Surrogate-model predictions

Task: estimate the ML-estimated r²SCAN+rVV10 result for a film of Ce(001) on MoSi-terminated Mo₃Si(001) (remark: this method has passed no lab check, and failed one on pairs that react).
Answer: work of separation 3.12 J/m²

Task: estimate the ML-estimated r²SCAN+rVV10 result for Fm-3m NiSi2(111) on Immm Nb3B4(001).
Answer: work of separation 3.97 J/m²

Q: What does ML-estimated r²SCAN+rVV10 give for Ta₄N₅(100) deposited on Ti₅Al₂C₃(0001)?
A: The work of separation is 4.26 J/m².

Task: estimate the ML-estimated r²SCAN+rVV10 result for a film of Pd(001) on C-terminated Ti₃AlC(001) (remark: this method has passed no lab check, and failed one on pairs that react).
Answer: work of separation 4.08 J/m²

Task: estimate the ML-estimated r²SCAN+rVV10 result for SnO₂(110) deposited on Ag₂GeS₃(110).
Answer: work of separation 1.03 J/m²

Q: What does ML-estimated r²SCAN+rVV10 give for YRh₂(111) deposited on Zn(0001)?
A: The work of separation is 3.14 J/m².

Q: What does ML-estimated r²SCAN+rVV10 give for Ta₃Al₂C(110) deposited on Os(0001)?
A: The work of separation is 4.9 J/m².

Q: What does ML-estimated r²SCAN+rVV10 give for Fm-3m Xe(100) on P63/mmc LaSeF(0001)?
A: The work of separation is 0.27 J/m².

Task: estimate the ML-estimated r²SCAN+rVV10 result for Pnna BiNbO4(010) on P4mm BaTiO3(210).
Answer: work of separation 0.85 J/m²

Task: estimate the ML-estimated r²SCAN+rVV10 result for I4/mcm Mo5Si3(110) on Pm-3m TiIr3(110).
Answer: work of separation 5.64 J/m²

Q: What does ML-estimated r²SCAN+rVV10 give for Pt(111) deposited on YPO₄(110) (remark: this method failed a lab check: work of separation)?
A: The work of separation is 0.82 J/m².

Task: estimate the ML-estimated r²SCAN+rVV10 result for tetragonal MoO₂(100) deposited on trigonal GeO₂(10-10) (remark: this method failed a lab check: work of separation).
Answer: work of separation 2.84 J/m²